Machine-learning estimates, not calculations

film of MgMoN<sub>2</sub>(0001) (P6<sub>3</sub>/mmc) on HfZrO<sub>4</sub>(102) (P2<sub>1</sub>) [ferroelectric hafnia (210)] by ML-r2SCAN+rVV10 -> work of separation 2.01 J/m²
film of TmIn<sub>3</sub>(100) (Pm-3m) on TaC(100) (Fm-3m) by ML-r2SCAN+rVV10 -> work of separation 2.21 J/m²
film of La<sub>2</sub>O<sub>2</sub>Te(103) (I4/mmm) on LaCuOSe(100) (P4/nmm) by ML-r2SCAN+rVV10 -> work of separation 0.97 J/m²
film of HgIn(10-14) (R-3m) on YB<sub>2</sub>(10-11) (P6/mmm) by ML-r2SCAN+rVV10 -> work of separation 1.83 J/m²
RuAl(110) on an IrSi(011) substrate by ML-r2SCAN+rVV10 (remark: this method has passed no lab check, and failed one on pairs that react) -> work of separation 4 J/m²
film of CaTi<sub>2</sub>O<sub>4</sub>(010) (Cmcm) on Ti<sub>8</sub>C<sub>5</sub>(01-15) (R-3m) by ML-r2SCAN+rVV10 -> work of separation 3.39 J/m²
film of CoGe(110) (C2/m) on CsS(011) (Immm) by ML-r2SCAN+rVV10 (remark: this method failed a lab check: work of separation) -> work of separation 0.52 J/m²
film of Mo<sub>5</sub>Si<sub>3</sub>(110) (I4/mcm) on SrCl<sub>2</sub>(111) (Fm-3m) by ML-r2SCAN+rVV10 (remark: this method failed a lab check: work of separation) -> work of separation 0.72 J/m²
film of In(101) (I4/mmm) on KLaS<sub>2</sub>(0001) (R-3m) by ML-r2SCAN+rVV10 (remark: this method failed a lab check: work of separation) -> work of separation 0.25 J/m²
film of Mo(110) (Im-3m) on Zn<sub>2</sub>PN<sub>3</sub>(100) (Cmc2<sub>1</sub>) by ML-r2SCAN+rVV10 (remark: this method failed a lab check: work of separation) -> work of separation 2.17 J/m²
P-62m Pt2Ge(11-21) on F-43m YNiSb(110) by ML-r2SCAN+rVV10 (remark: this method failed a lab check: work of separation) -> work of separation 2.51 J/m²
Ir(001) on a MoO<sub>3</sub>(100) substrate by ML-r2SCAN+rVV10 (remark: this method failed a lab check: a work of adhesion's change between two substrates) -> work of separation 1.18 J/m²